the HfRu(110) [Pm-3m]/alumina(0001) [R-3c] interface was studied in ML-r²SCAN+rVV10 with HSE06 band edges (remark: this method failed a lab check), where its Schottky barrier height for electrons equals 3.93 eV.